| Formula | Space group | Theory | Estimated band gap including spin-orbit coupling [eV] |
|---|---|---|---|
| YPd2Ga2 | I4/mmm | ML-r²SCAN | 0.00 |